Estimated by a model fitted to DFT

crystal, method, remark, work of separation [J/m²]
Pm-3m CsPbF3(100) on R-3c Ga2O3(10-11), ML-r²SCAN+rVV10, -, 1.21
I41md NbAs(001) on P-62m Pt2Ge(10-10), ML-r²SCAN+rVV10, -, 4.36
Fm3̄m Au(110) on top of P4mm PbTiO₃(210), ML-r²SCAN+rVV10, this method failed a lab check: work of separation, 1.04
P6/mmm SrPd₅(101̄0) on top of P2₁2₁2₁ BeO₂H₂(011), ML-r²SCAN+rVV10, this method failed a lab check: work of separation, 0.65
I4̄ Ni₃P(100) on top of Fm3̄m CaTe(100), ML-r²SCAN+rVV10, this method failed a lab check: work of separation, 1.49
Cmc21 Ag2GeS3(100) on P-3m1 SrMg2Bi2(10-11), ML-r²SCAN+rVV10, -, 0.69
Im-3m V(110) on Fm-3m Ir(111), ML-r²SCAN+rVV10, -, 6.65
P-6m2 WN(10-10) on C2/c V2Se9(110), ML-r²SCAN+rVV10, this method failed a lab check: work of separation, 0.47
P2₁/m TaSe₃(101̄) on top of R3̄m Sr₂NI(0001), ML-r²SCAN+rVV10, this method failed a lab check: work of separation, 0.16
Pm3̄m ScPt(110) on top of Pnma NiGe(001), ML-r²SCAN+rVV10, -, 2.6
Fd-3m ZnGa2O4(110) on P-4m2 AlInAs2(112) [zincblende (110)], ML-r²SCAN+rVV10, -, 1.4
P6̄m2 ZrTe(101̄1) on top of R3̄m NaHoS₂(0001), ML-r²SCAN+rVV10, this method failed a lab check: work of separation, 1.03
F4̄3m AlP(110) on top of P2₁/m PbTi₃O₇(100), ML-r²SCAN+rVV10, -, 1.16
Fm3̄m Al(111) on top of P6₃mc CdSe(0001)B, ML-r²SCAN+rVV10, this method failed a lab check: work of separation, 0.78
P63/mcm Y5Si3(10-10) on Fm-3m PbS(100), ML-r²SCAN+rVV10, this method failed a lab check: work of separation, 2.4
Pa-3 SrN2O6(110) on F-43m CdTe(110), ML-r²SCAN+rVV10, -, 0.29
R3m InSe(0001) on top of P3̄m1 SnSe₂(0001), ML-r²SCAN+rVV10, -, 0.28
Fd3̄m YIr₂(111) on top of R3̄m Sb₂Te₂Se(0001), ML-r²SCAN+rVV10, this method failed a lab check: work of separation, 1.81
Fm-3m Cu(111) on Cmcm NbB(001), ML-r²SCAN+rVV10, -, 3.56
I4/mcm Cr₅B₃(001) on top of P4/mmm NbIr(100), ML-r²SCAN+rVV10, -, 5.47
Pmn21 WTe2(001) on Pnma Cr3C(001), ML-r²SCAN+rVV10, -, 1.9
R3̄m Ti₈C₅(011̄2) on top of P4₂/mnm CrO₂(100), ML-r²SCAN+rVV10, -, 4.05
Na(110) deposited on O-ended PdCoO₂(0001) (delafossite structure), ML-r²SCAN+rVV10, "this method has passed no lab check, and failed one on pairs that react", 3.39
Pm3̄m TbHg(100) on top of Fm3̄m Be₂C(111), ML-r²SCAN+rVV10, this method failed a lab check: work of separation, 1.68